# Learned estimates of DFT results for known or invented materials (not calculations)

- Ba2P2O7 (Cm): ML-r²SCAN (remark: without LO-TO splitting) top zone-centre optical mode 1147 cm^-1
- Mg2V2BPO10 (P21/m): ML-r²SCAN+U (remark: without LO-TO splitting) top zone-centre optical mode 1250 cm^-1
- HoBeBi (F-43m): ML-r²SCAN (remark: without LO-TO splitting) top zone-centre optical mode 398 cm^-1
- copper germanium selenide (Imm2): ML-r²SCAN (remark: without LO-TO splitting) top zone-centre optical mode 266 cm^-1
- Ge2Cu (Pmmm): ML-r²SCAN (remark: without LO-TO splitting) top zone-centre optical mode 242 cm^-1
- TlScTe3 (Pnma): ML-r²SCAN (remark: without LO-TO splitting) top zone-centre optical mode 229 cm^-1
- Ga2Ti7O6 (C2/m): ML-r²SCAN (remark: without LO-TO splitting) top zone-centre optical mode 613 cm^-1
- calcium nitride fluoride (R-3m): ML-r²SCAN (remark: without LO-TO splitting) top zone-centre optical mode 482 cm^-1
- RaMnF6 (P-31c): ML-r²SCAN (remark: without LO-TO splitting) top zone-centre optical mode 651 cm^-1
- GaPd2Ti2As (I-42d): ML-r²SCAN (remark: without LO-TO splitting) top zone-centre optical mode 273 cm^-1
- LaPt2 (Imma): ML-r²SCAN (remark: without LO-TO splitting) top zone-centre optical mode 170 cm^-1
- Ta3Li3OSe2F12 (Cmcm): ML-r²SCANh (remark: without LO-TO splitting) top zone-centre optical mode 903 cm^-1
- Ba6SrZrB6O18 (R-3): ML-r²SCAN (remark: without LO-TO splitting) top zone-centre optical mode 1315 cm^-1
- CsCdF3 (Pm-3m): ML-r²SCAN (remark: without LO-TO splitting) top zone-centre optical mode 368 cm^-1
- barium monofluorophosphate (Pnma): ML-r²SCAN (remark: without LO-TO splitting) top zone-centre optical mode 1204 cm^-1
- AlGaSb2 (P-4m2): ML-r²SCAN+rVV10 (remark: without LO-TO splitting) top zone-centre optical mode 334 cm^-1
- SnZn2S4 (I-4): ML-r²SCANh (remark: without LO-TO splitting) top zone-centre optical mode 358 cm^-1
- CuSnLaS4 (Imma): ML-r²SCAN (remark: without LO-TO splitting) top zone-centre optical mode 335 cm^-1
- MgInTiCl6 (Cc): ML-r²SCAN+U+rVV10 (remark: without LO-TO splitting) top zone-centre optical mode 354 cm^-1
- Dy2MgRuO6 (P21/c): ML-r²SCAN (remark: without LO-TO splitting) top zone-centre optical mode 682 cm^-1
- Cs2NaAl3F12 (R-3m): ML-r²SCAN (remark: without LO-TO splitting) top zone-centre optical mode 704 cm^-1
- Lu4Ni3Li2Na3O12 (P-1): ML-r²SCAN+U (remark: without LO-TO splitting) top zone-centre optical mode 624 cm^-1
- Ga4LiNa3Ge4 (P-4m2): ML-r²SCAN (remark: without LO-TO splitting) top zone-centre optical mode 307 cm^-1
- Cr4FeF12 (I4/mmm): ML-r²SCAN+rVV10 (remark: without LO-TO splitting) top zone-centre optical mode 588 cm^-1
- CdLi8Ra3Ge4O16 (P212121): ML-r²SCAN (remark: without LO-TO splitting) top zone-centre optical mode 802 cm^-1
- VNaO2 (C2/m): ML-r²SCAN+U (remark: without LO-TO splitting) top zone-centre optical mode 584 cm^-1
- WK3F8 (Cmc21): ML-r²SCAN+U (remark: without LO-TO splitting) top zone-centre optical mode 636 cm^-1
- Ba2NiH2O5ClB (Ama2): ML-r²SCAN+rVV10 (remark: without LO-TO splitting) top zone-centre optical mode 3697 cm^-1
- FeCoSi2O6 (C2/c): ML-r²SCAN+U (remark: without LO-TO splitting) top zone-centre optical mode 1045 cm^-1
- HfAl2BaO6 (C2/c): ML-r²SCAN (remark: without LO-TO splitting) top zone-centre optical mode 900 cm^-1
- MgSb3 (C2/m): ML-r²SCAN+rVV10 (remark: without LO-TO splitting) top zone-centre optical mode 226 cm^-1
- SnBa2O2Te2 (P21/m): ML-r²SCAN+rVV10 (remark: without LO-TO splitting) top zone-centre optical mode 536 cm^-1